# Values estimated by a neural network for real and hypothetical materials (not simulated directly)

Compound & Theory & Remark & Result \\
\hline
melt-quenched amorphous 77.3TeO₂-19.6Nb₂O₅-3.1Al₂O₃ (mol%) & ML-r2SCAN with HSE06's shift & a learned potential made the glass; this method failed a lab check & predicted Tauc band gap 3.64 eV \\
melt-quenched amorphous 30.6In₂O₃-30.6Ga₂O₃-24.2ZnO-14.5WO₃ (mol%) & ML-r2SCAN+rVV10 & a learned potential made the glass & mass density 6.19 g/cm^3 \\
melt-quenched amorphous P₅₆N₄₄ & ML-DFT-r2SCAN & a learned potential made the glass; the modulus is about 15% above a fully relaxed glass's & modulus of elasticity 100 GPa \\
Ge(111)/HfPt₃ interface & ML-r2SCAN with HSE06 band edges & this method failed a lab check & barrier height Φ_Bn 0.66 eV \\